A fitted model's guesses for real and hypothetical materials (not calculations).

## Zr4Sb [Imma]
ML-DFT (r2SCAN) results
interconnect figure of merit ρλ: 25 ×10⁻¹⁶ Ω m²

## Sr₅Ge₆ [Cmmm]
ML-DFT (r2SCAN) results
interconnect figure of merit ρλ: 30 ×10⁻¹⁶ Ω m²

## TiV4Fe5 [P4/mmm]
ML-DFT (r2SCAN) results
interconnect figure of merit ρλ: 10 ×10⁻¹⁶ Ω m²

## Ca3Ti2Al9 [Immm]
ML-DFT (r2SCAN) results
interconnect figure of merit ρλ: 32 ×10⁻¹⁶ Ω m²

## Au₂Pd [Pnma]
ML-DFT (r2SCAN) results
interconnect figure of merit ρλ: 12 ×10⁻¹⁶ Ω m²

## Au2MnCu [P4/mmm]
ML-DFT (r2SCAN) results
interconnect figure of merit ρλ: 10 ×10⁻¹⁶ Ω m²

## Pd3Fe2CuAl3 [Cmm2]
ML-DFT (r2SCAN) results
interconnect figure of merit ρλ: 18 ×10⁻¹⁶ Ω m²

## ScTiCoRh [P4mm]
ML-DFT (r2SCAN) results
interconnect figure of merit ρλ: 15 ×10⁻¹⁶ Ω m²

## YTi₂Fe₃ [P4/mmm]
ML-DFT (r2SCAN) results
interconnect figure of merit ρλ: 10 ×10⁻¹⁶ Ω m²

## Ni₂Pd₃Al₉ [C2/c]
ML-DFT (r2SCAN) results
interconnect figure of merit ρλ: 23 ×10⁻¹⁶ Ω m²

## Zn₃TaIr₂ [Pmn2₁]
ML-DFT (r2SCAN) results
interconnect figure of merit ρλ: 20 ×10⁻¹⁶ Ω m²

## Zr₆CrAs₂ [P6̄2m]
ML-DFT (r2SCAN) results
interconnect figure of merit ρλ: 26 ×10⁻¹⁶ Ω m²